Rough figures, taken from calculations and perturbed at random

| Crystal | Symmetry | Case | Functional | Binding energy for all-neutral constituents [eV] |
|---|---|---|---|---|
| beta-Si3N4 | P63/m | 1NN complex of a single Si atom replacing N with Si occupying one N site | approximate HSE06 | 4.78 |